# Learned estimates of DFT results for possibly hypothetical materials (not simulated directly)

ML-HSE06+SOC predicts that the Si₀.₁₈₇₅Ge₀.₇₅Sn₀.₀₆₂₅/Al₀.₉₃₇₅Ga₀.₀₆₂₅As heterojunction, strained to Ge (110) (remark: this method failed a lab check) has an electron barrier from the first layer into the second of 0.08 eV. ML-HSE06+SOC gives GaSb/Hg0.25Cd0.625Mg0.125Se0.625Te0.375 on GaSb(110) (remark: this method failed a lab check) an electron barrier from the first layer into the second of -0.56 eV. ML-HSE06+SOC gives ZnS0.5Te0.5/InAs0.6875P0.3125 on InP(001) (remark: this method failed a lab check) an electron barrier from the first layer into the second of -1.02 eV. ML-HSE06+SOC gives the InAs₀.₃₁₂₅P₀.₆₈₇₅/MgS₀.₃₇₅Se₀.₆₂₅ heterojunction, strained to GaSb (110) (remark: this method failed a lab check) an electron barrier from the first layer into the second of 0.98 eV. ML-HSE06+SOC predicts that Cd0.25Mg0.75Se/MgS0.3125Se0.1875Te0.5 on GaAs(001) (remark: this method failed a lab check) has an electron barrier from the first layer into the second of 0.39 eV. ML-HSE06+SOC gives the Al₀.₀₆₂₅Ga₀.₉₃₇₅As₀.₃₇₅P₀.₆₂₅/Al₀.₂₅Ga₀.₇₅As heterojunction, strained to InP (001) (remark: this method failed a lab check) an electron barrier from the first layer into the second of -0.03 eV. ML-HSE06+SOC gives the Al₀.₃₁₂₅Ga₀.₆₈₇₅Sb/AlAs heterojunction, strained to GaAs (001) (remark: this method failed a lab check) an electron barrier from the first layer into the second of -0.02 eV. ML-HSE06+SOC gives the Al₀.₁₈₇₅Ga₀.₈₁₂₅N/In₀.₁₈₇₅Ga₀.₈₁₂₅N heterojunction, strained to Al₀.₆₈₇₅Ga₀.₃₁₂₅N (0001) (remark: this method failed a lab check) an electron barrier from the first layer into the second of -0.79 eV.